Properties predicted by machine learning for possibly hypothetical materials (not calculations)

compound & symmetry & system & theory & remark & E$_f$(defect) at E$_F$ = (E$_V$ + E$_C$)/2 for the most favorable chemical potentials [eV] \\
\hline
Y2Si2O7 & P21/c & interstitial Fe & an ML model of the study of a defect (r²SCAN, against HSE06's band edges) & further charges may be stable & 2.6 \\